These calculated values have been blurred a little, so none is exact

monoclinic ZrO2 in P21/c, Mg on Zr's site next to a vacancy of O; approximate HSE; pair binding energy for neutral pair from neutral constituents (energy cost of separating the pair): 6.43 eV
WS2 (tungsten disulfide) in P63/mmc, H hopping between interstitial positions, bulk 2H, -1 charge state; approximate HSE (remark: r2SCAN's barrier changed by -0.10 eV from the smaller supercell to the larger, so it may not be converged in the cell's size); migration barrier within the (0 0 1) plane: 1.15 eV
zinc blende Si0.5Ge0.5 in F-43m, (H_i–V_Ge) defect complex, long-range-ordered alloy; approximate HSE (remark: v_Ge–H_i(-2) can rearrange into a lower defect; v_Ge(-1) can rearrange into a lower defect); pair binding energy for V_Ge′ + H_i′ -> (V_Ge–H_i)′′ (energy cost of separating the pair): 2.14 eV
MoS2 (molybdenum disulfide) in P63/mmc, Ga hopping between interstitial positions, bulk 2H, +1 charge state; approximate r²SCAN (remark: r2SCAN's barrier changed by -0.12 eV from the smaller supercell to the larger, so it may not be converged in the cell's size); migration barrier within the (0 0 1) plane: 1.62 eV
diamond cubic silicon, (Se_Si–Au_Si) defect complex; approximate HSE; pair binding energy for Au_Si× + Se_Si•• -> (Au_Si–Se_Si)•• (energy cost of separating the pair): 0.76 eV
monoclinic hafnium oxide, (S_O–Ca_Hf) defect complex; approximate HSE; trap level Et − Ev (2+/0): 1.92 eV
HfSiO4 (hafnium silicate) in I41/amd, (Y_Hf–F_O) defect complex; approximate HSE; trap level Et − Ev (1+/0): 0.47 eV
β-gallium oxide in C2/m, (Ti_Ga–N_O) defect complex; approximate HSE; pair binding energy for N_O• + Ti_Ga• -> (N_O–Ti_Ga)•• (energy cost of separating the pair): -0.08 eV
Mo in Im-3m, Al migration by the vacancy mechanism, bcc, on Mo's site, paired with a vacancy of Mo; approximate r²SCAN; Em (3D): 1.86 eV
SrTiO3 (strontium titanate) in I4/mcm, Cl hopping between interstitial positions, tetragonal, +1 charge state; approximate HSE; Em (3D): 1.28 eV
B4 zinc oxide, (N_O–Li_Zn) defect complex; approximate HSE (remark: the host may rearrange around Li_Zn–N_O(+2)); trap depth Ec − Et (2+/1-): 1.65 eV
wurtzite AlN in P63mc, O on N's site next to interstitial N; approximate HSE (remark: O_N–N_i(+2) is lower with its parts further apart; the host may rearrange around O_N–N_i(+2); the host may rearrange around O_N–N_i(+1)); trap level Et − Ev (2+/1+): 1.09 eV
rhombohedral LaAlO3 in R-3c, Ca on La's site next to Ca on La's site; approximate HSE; pair binding energy for Ca_La× + Ca_La• -> (Ca_La–Ca_La)• (energy cost of separating the pair): -0.16 eV
cubic BAs in F-43m, vacancy of B next to interstitial H; approximate HSE; pair binding energy for p-type limit, EF = Ev (energy cost of separating the pair): 2.02 eV
wurtzite gallium nitride in P63mc, (Cd_Ga–C_N) defect complex; approximate HSE; pair binding energy for C_N′ + Cd_Ga′ -> (C_N–Cd_Ga)′′ (energy cost of separating the pair): -0.67 eV
Y3Al5O12 (YAG) in Ia-3d, Fe hopping between interstitial positions, garnet, +3 charge state, unpaired electrons: 5; approximate r²SCAN; Em (3D): 1.4 eV
C in Fd-3m, P on C's site next to interstitial C; approximate HSE; pair binding energy for p-type limit, EF = Ev (energy cost of separating the pair): 0.08 eV
ZnTe (zinc telluride) in F-43m, vanadium hopping between interstitial positions, zinc-blende, +2 charge state, unpaired electrons: 3; approximate r²SCAN (remark: The search reached its limit of time before it had tried every likely hop, so a lower path is likelier than usual); Em (3D): 1.73 eV
β-silicon nitride, (C_Si–Al_Si) defect complex; approximate HSE; pair binding energy for Al_Si× + C_Si× -> (Al_Si–C_Si)× (energy cost of separating the pair): 1.19 eV
ordered Hf0.5Zr0.5O2 in Pc, (Y_Zr–Ta_Hf) defect complex, long-range-ordered alloy; approximate HSE (remark: some electrons of Ta_Hf–Y_Zr(-3) may be the host's own); trap level Et − Ev (1-/3-): 5.48 eV
rutile SnO2 in P42/mnm, Ga on Sn's site next to Ta on Sn's site; approximate HSE; pair binding energy for EF = Ev + Eg/2 (energy cost of separating the pair): 0.52 eV
BN (boron nitride) in F-43m, (H_i–H_i) defect complex; approximate HSE; trap depth Ec − Et (2+/0): 3.83 eV
4H-silicon carbide, (O_C–As_Si) defect complex; approximate HSE; pair binding energy for neutral pair from neutral constituents (energy cost of separating the pair): 2.65 eV
cubic Sc2O3 in Ia-3, Si on Sc's site next to interstitial H; approximate HSE; pair binding energy for Si_Sc• + H_i• -> (Si_Sc–H_i)•• (energy cost of separating the pair): 0.5 eV